At the ML-r²SCAN level, monoclinic Al1 Cu2 Sc3 (P2, no. 3) shows a ρλ of 17.2 ×10⁻¹⁶ Ω m².